Crystal; Space group; Theory; Estimated energy gap [eV]
Cu2AsNOF10; I213; ML-r²SCAN+rVV10; 1.55